{"compound": "Y3MgCuTe6(10-1) surface", "space_group": "No. 6", "system": "from the bulk band edges", "method": "ML-HSE06", "ionization potential [eV]": 5.1}